Surrogate-model predictions.

When Nb(110)/LiNbO3(11−20) (lithium niobate structure) is calculated with ML-r2SCAN+rVV10 with HSE06 band edges, the n-type SBH is 0.76 eV.
When Al3Sc(111) on HfO2(101) (tetragonal zirconia structure) is calculated with ML-r2SCAN+rVV10 with HSE06 band edges, the n-type SBH is 1.87 eV.
We ran ML-r2SCAN+rVV10 with HSE06 band edges on CoAl(110) on CaTiO3(001) (orthorhombic perovskite structure) and found that its n-type SBH is 0.15 eV.
When In(101)/MgSiN2(010) (β-NaFeO2 structure) is calculated with ML-r2SCAN+rVV10 with HSE06 band edges, the n-type SBH is 2.76 eV.
We ran ML-r2SCAN+rVV10 with HSE06 band edges on Co(0001)/NaTaO3(120) (orthorhombic perovskite structure) and found that its n-type SBH is 0.29 eV.
When Ti(0001)/SrF2(110) (fluorite structure) is calculated with ML-r2SCAN+rVV10 with HSE06 band edges, the n-type SBH is 2.12 eV.
We ran ML-r2SCAN+rVV10 with HSE06 band edges on Ru(0001)/AlPO4(10−12) (berlinite structure) and found that its n-type SBH is 2.88 eV.
We ran ML-r2SCAN+rVV10 with HSE06 band edges on Pd(111)/MgO(001) (rock salt structure) and found that its n-type SBH is 4.13 eV.
When In(101) on Al2O3(01−12) (corundum structure) is calculated with ML-r2SCAN+rVV10 with HSE06 band edges, the n-type SBH is 3.66 eV.
When Co(0001)/CeO2(110) (fluorite structure) is calculated with ML-r2SCAN+rVV10 with HSE06 band edges, the n-type SBH is 0.79 eV.
When Os(0001)/ZrO2(100) (polar orthorhombic hafnia structure) is calculated with ML-r2SCAN+rVV10 with HSE06 band edges, the n-type SBH is 1.98 eV.
We ran ML-r2SCAN+rVV10 with HSE06 band edges on Mo(110) on GaN(10−10) (wurtzite structure) and found that its n-type SBH is 1.13 eV.
When Os(0001)/NaTaO3(001) (orthorhombic perovskite structure) is calculated with ML-r2SCAN+rVV10 with HSE06 band edges, the n-type SBH is 0.59 eV.
When RuAl(110)/LaGaO3(100) (orthorhombic perovskite structure) is calculated with ML-r2SCAN+rVV10 with HSE06 band edges, the n-type SBH is 1.93 eV.
When Ta(110)/CaWO4(001) (scheelite structure) is calculated with ML-r2SCAN+rVV10 with HSE06 band edges, the n-type SBH is 1.18 eV.
When Pb(111)/Ta2O5(100) (B-type pentoxide structure) is calculated with ML-r2SCAN+rVV10 with HSE06 band edges, the n-type SBH is 0.40 eV.
We ran ML-r2SCAN+rVV10 with HSE06 band edges on Cu(001)/Na2O(111) (antifluorite structure) and found that its n-type SBH is 2.47 eV.
When Pb(111)/BiOCl(001) (matlockite structure) is calculated with ML-r2SCAN+rVV10 with HSE06 band edges, the n-type SBH is -0.15 eV.
When NiAl(110)/SnO2-terminated BaSnO3(001) (cubic perovskite structure) is calculated with ML-r2SCAN+rVV10 with HSE06 band edges, the n-type SBH is -0.31 eV.
We ran ML-r2SCAN+rVV10 with HSE06 band edges on Sn(100) on Mg2SiO4(100) (olivine structure) and found that its n-type SBH is 3.54 eV.
When Ga(010)/CeO2(111) (fluorite structure) is calculated with ML-r2SCAN+rVV10 with HSE06 band edges, the n-type SBH is 0.76 eV.
When Ta(110)/LiF(001) (rock salt structure) is calculated with ML-r2SCAN+rVV10 with HSE06 band edges, the n-type SBH is 5.02 eV.
We ran ML-r2SCAN+rVV10 with HSE06 band edges on CuZn(110)/ZnO(11−20) (wurtzite structure) and found that its n-type SBH is 0.25 eV.
We ran ML-r2SCAN+rVV10 with HSE06 band edges on Sb(0001)/CaTiO3(100) (orthorhombic perovskite structure) and found that its n-type SBH is 0.65 eV.